Estimated by a model fitted to DFT

Fd$\bar{3}$m LuIr$_2$(110)/Cmcm NbB(001) stack
functional: surrogate r2SCAN+rVV10
work of separation W$_{sep}$: 4.74 J/m²

P4/nmm InBi(001)/Fm$\bar{3}$m VN(100) stack
functional: surrogate r2SCAN+rVV10
work of separation W$_{sep}$: 0.65 J/m²

Cmce KO(010) on Fm-3m CaS(100)
functional: surrogate r2SCAN+rVV10
work of separation W$_{sep}$: 0.49 J/m²

Fm$\bar{3}$m LuS(100)/Fm$\bar{3}$m NaCl(110) stack
functional: surrogate r2SCAN+rVV10
remark: this method failed a lab check: work of separation
work of separation W$_{sep}$: 0.52 J/m²

Fe(110) on Ta2Si(112) (CuAl2 structure)
functional: surrogate r2SCAN+rVV10
remark: this method has passed no lab check, and failed one on pairs that react
work of separation W$_{sep}$: 4.38 J/m²

Fm-3m BaO(100) on I41/a BaMoO4(001)
functional: surrogate r2SCAN+rVV10
work of separation W$_{sep}$: 0.66 J/m²

F$\bar{4}$3m InP(111)A/Fm$\bar{3}$m Na$_2$S(111) stack
functional: surrogate r2SCAN+rVV10
work of separation W$_{sep}$: 0.47 J/m²

Cmcm KCuO$_2$(010)/P$\bar{3}$m1 MgO$_2$H$_2$(0001) stack
functional: surrogate r2SCAN+rVV10
work of separation W$_{sep}$: 0.45 J/m²

P6$_3$/mmc Ti$_3$Al(0001)/Pm$\bar{3}$m FeCo(110) stack
functional: surrogate r2SCAN+rVV10
work of separation W$_{sep}$: 4.91 J/m²

Cmc2$_1$ SrBi$_2$Ta$_2$O$_9$(100)/Pnma NdScO$_3$(101) stack
functional: surrogate r2SCAN+rVV10
work of separation W$_{sep}$: 1.96 J/m²

Fd$\bar{3}$m ScNi$_2$(111)/Fddd TiSi$_2$(001) stack
functional: surrogate r2SCAN+rVV10
work of separation W$_{sep}$: 4.99 J/m²

Ibam V6Si5(010) on I4/mmm In(001)
functional: surrogate r2SCAN+rVV10
work of separation W$_{sep}$: 2.18 J/m²

Fm$\bar{3}$m Al(111)/Pnma Sn$_2$S$_3$(001) stack
functional: surrogate r2SCAN+rVV10
remark: this method failed a lab check: work of separation
work of separation W$_{sep}$: 0.78 J/m²

Cmcm Y3Ge4(001) on P-3m1 Ge2As2Te5(0001)
functional: surrogate r2SCAN+rVV10
remark: this method failed a lab check: work of separation
work of separation W$_{sep}$: 1 J/m²

Cmcm Hf$_3$AlN(010)/P6$_3$/mmc Co(0001) stack
functional: surrogate r2SCAN+rVV10
work of separation W$_{sep}$: 4.46 J/m²

R$\bar{3}$m PdCoO$_2$(01$\bar{1}$2)/I4$_1$/amd Sn(100) stack
functional: surrogate r2SCAN+rVV10
work of separation W$_{sep}$: 1.55 J/m²

Fm$\bar{3}$m NiSi$_2$(111)/Fm$\bar{3}$m DyH$_2$(111) stack
functional: surrogate r2SCAN+rVV10
work of separation W$_{sep}$: 2.56 J/m²

Pm$\bar{3}$m NdB$_6$(111)/Fm$\bar{3}$m SrS(100) stack
functional: surrogate r2SCAN+rVV10
remark: this method failed a lab check: work of separation
work of separation W$_{sep}$: 0.57 J/m²

Pnnm FeSe2(101) on P42/mnm GeO2(110)
functional: surrogate r2SCAN+rVV10
work of separation W$_{sep}$: 0.43 J/m²

Im$\bar{3}$m Cr(111)/P6$_3$/mmc NbSe$_2$(0001) stack
functional: surrogate r2SCAN+rVV10
work of separation W$_{sep}$: 2.46 J/m²

P4$_1$32 Ta$_3$Al$_2$C(110)/Pca2$_1$ HfO$_2$(110) stack
functional: surrogate r2SCAN+rVV10
remark: this method failed a lab check: work of separation
work of separation W$_{sep}$: 2.51 J/m²

Fd$\bar{3}$m Ti$_2$C(100)/P6/mmm NbAu$_2$(11$\bar{2}$0) stack
functional: surrogate r2SCAN+rVV10
work of separation W$_{sep}$: 3.39 J/m²

P-3m1 Ta2C(0001) on P6/mmm HfB2(10-11)
functional: surrogate r2SCAN+rVV10
work of separation W$_{sep}$: 4.83 J/m²

P4$_2$/mnm CoGa$_3$(001)/P6$_3$/mmc Be(0001) stack
functional: surrogate r2SCAN+rVV10
work of separation W$_{sep}$: 2.78 J/m²

P6$_4$22 TaSi$_2$(0001)/Pm$\bar{3}$m PrMg(111) stack
functional: surrogate r2SCAN+rVV10
work of separation W$_{sep}$: 2.65 J/m²

P4/nmm LaOF(001)/Fm$\bar{3}$m MnO(100) stack
functional: surrogate r2SCAN+rVV10
work of separation W$_{sep}$: 1.13 J/m²

Immm V$_3$B$_4$(001)/C2/c MgGeO$_3$(110) stack
functional: surrogate r2SCAN+rVV10
remark: this method failed a lab check: work of separation
work of separation W$_{sep}$: 1.87 J/m²

Fm$\bar{3}$m RbH(100)/P4/nmm PrOI(001) stack
functional: surrogate r2SCAN+rVV10
work of separation W$_{sep}$: 0.15 J/m²

P$\bar{4}$2$_1$c Pd$_4$Se(100)/P4$_2$/mnm IrO$_2$(101) stack
functional: surrogate r2SCAN+rVV10
work of separation W$_{sep}$: 2.17 J/m²

Hf(0001) on BaSO4(100) (baryte structure)
functional: surrogate r2SCAN+rVV10
remark: this method failed a lab check: a work of adhesion's change between two substrates
work of separation W$_{sep}$: 1.15 J/m²

YF$_3$(010) (β-YF3 structure)–Pd(001) interface
functional: surrogate r2SCAN+rVV10
remark: this method failed a lab check: a work of adhesion's change between two substrates
work of separation W$_{sep}$: 0.51 J/m²

R$\bar{3}$m RbSmSe$_2$(0001)/P2$_1$/c As$_2$S$_3$(010) stack
functional: surrogate r2SCAN+rVV10
work of separation W$_{sep}$: 0.32 J/m²